A fitted model's guesses for real and hypothetical materials (not first-principles results)

ML-r²SCAN predicts that a (103)-oriented YTe₂Sn surface (space group P4₃22) has an electron work function of 4.31 eV. ML-r2SCAN+rVV10 predicts that the (010) surface of Mg₉In₃Co₄Au₁₂ intermetallic (space group Amm2) has an electron work function of 4.31 eV.